compound  symmetry  method  remark  result
Mg2FeIrO6  R3, #146  ML-r²SCAN+U  without LO-TO splitting  highest zone-center phonon frequency 695 cm-1
Mn2FeP3(11-21) surface  P63/mmc, #194  ML-RPBE  -  adsorption energy of H by RPBE -0.3 eV
non-crystalline titanium bismuth niobium oxide (Ti0.66Bi0.28Nb0.06O1.89)  -  ML-r²SCAN+rVV10  a learned potential made the glass  density 5.6 g/cm³
monolayer HfSe2 on Ti3C2Cl2  -  ML-r²SCAN+rVV10  -  unrelaxed work of separation 0.2 J/m²